Machine-learning estimates, not calculations

With estimated HSE06, we obtain for the Be_i-C_i pair in β-Ga2O3 a binding energy of the +4 complex of -1.08 eV.
With ML-estimated HSE06, we obtain for Be on Hf's site next to Mg on Hf's site in monoclinic HfO2 (space group P21/c) (remark: shallow levels aren't counted) a +1/0 level below the conduction band minimum of 5.13 eV.
Calculations on the Ti_Be-Na_i complex in wurtzite BeO with ML-HSE06 (remark: shallow levels aren't counted) yield a ε(+1/-1) measured down from the conduction band edge of 2.03 eV.
With estimated HSE06, we obtain for the nearest-neighbour configuration of Na substituting for Sc and the O vacancy in cubic Sc2O3 (space group Ia-3) a binding energy for Na_Sc(-2) + v_O(+1) → Na_Sc–v_O(-1) of 0.89 eV.